Neural-network predictions (not calculations):

intermetallic WRh2 in Pnma, #62 was studied in ML-r²SCAN, where its volume-normalized absorption cross section of a small nanosphere in water (400–700 nm) equals 6.33 μm²/μm³.
intermetallic La2Sc in P4/mmm, #123 was studied in ML-r²SCAN, where its lowest bare plasma energy over all polarisations equals 2.71 eV.
Within ML-r²SCAN, the titanium bismuth oxide Ti2BiO in Cmmm, #65 is found to have a highest plasma frequency ωp in any direction of 4.44 eV.
Within ML-r²SCAN, intermetallic YRh2Al2 in I4/mmm, #139 is found to have an unscreened free-electron (Drude) plasma energy of 5.07 eV.
Within ML-r²SCAN with HSE06 band edges, a S-on-Al antisite defect in lithium aluminum silver sulfide LiAl2AgS4 in Cm, #8 (remark: further charges may be stable) is found to have a (-/0) defect level below the bottom of the conduction band of 2.10 eV.
Within ML-r²SCAN, BaNd2MgAl2O8 in I-4, #82 (temperature: 300 K) is found to have a κL at 100 nm grain size of 2.31 W m⁻¹ K⁻¹.
amorphous Sn0.74Ba0.18Nb0.08Ox was studied in ML-r²SCAN with HSE06's shift (remark: a learned potential made the glass; this method failed a lab check), where its real part of the refractive index at 633 nm equals 2.003.
Within ML-r²SCAN, intermetallic Mo2AuIr5 in Amm2, #38 is found to have a K/μ of 2.15.
Within ML-r²SCAN, the scandium osmium boride ScOs2B2 in I4/mmm, #139 is found to have a P-wave velocity VP of 5.47 km/s.
Ta3TiSn6Ge2Rh20 in P-4m2, #115 was studied in ML-r²SCAN, where its ε″ (interband, 0.5 eV) equals 34.9.
Within ML-r²SCAN, the (010) surface of Zn3W2Se9 in P21/m is found to have a height of occupied surface states above the valence-band maximum (VBM) of 0.181 eV.
Within ML-r²SCAN, intermetallic Ta2Co6CuW3 in P-1, #2 is found to have a Fermi velocity vF (rms) of 1.94 ×10⁵ m/s.